This document contains no calculations or measurements, only machine-learned estimates of what each named method would give. Some random noise has been added.

If estimated HSE06 is used for an extra S atom between lattice sites and an interstitial Hf atom on neighbouring sites in germanium (remark: all defects neutral), the resulting pair binding energy is about 1.2 eV.
The estimated r2SCAN result for the interfacial dopant segregation energy of B on the Si sublattice at the interface that Si(001) forms with amorphous Al0.6Nd0.4O1.5 (remark: an idealized interface; a learned potential made the glass) is -0.35 eV.
Note that the estimated HSE06 defect binding energy (pair and separate parts all uncharged, positive means bound) for one Sc atom in place of a host Si atom adjacent to Pt at an interstitial site in Si (Fd-3m) is 3.0 eV.
Density functional theory with estimated r2SCAN puts the relaxed interfacial work of separation for the interface between Al3Sc(111) and 4H-type SiC(11-20) containing Mn at an areal density of 6.5 nm^-2 (remark: not checked against measurements) at 3.1 J/m².
For the Ir(001)/Ta2O5(110) (B-type pentoxide structure) boundary decorated with 4.1 atoms of O per square nanometre (remark: not checked against measurements), the estimated r2SCAN relaxed work of separation is 0.5 J/m2.
Estimated r2SCAN predicts the relaxed work of adhesion for the Pb(001)/Ta-ended aluminium diboride-type TaB2(0001) stack with 1.12 ML of Mn between the layers (remark: not checked against measurements) to be 2.34 J/m².
Modelling an interstitial F atom sitting between the Ir (fcc) film and the Si(110) surface (remark: an idealized interface) with estimated r2SCAN, one finds that the dopant segregation energy (best interface site relative to the semiconductor interior, negative if the interface is preferred) is -1.6 eV.
Estimated r2SCAN separation energy per unit area (after relaxation, impurity kept on the side that minimizes the energy) for Hf-ended HfB2(0001) (aluminium diboride structure) coated with TiN(001), with Mg at an areal density of 8.8 nm^-2 at the boundary (remark: not checked against measurements): 1.33 J/m2.
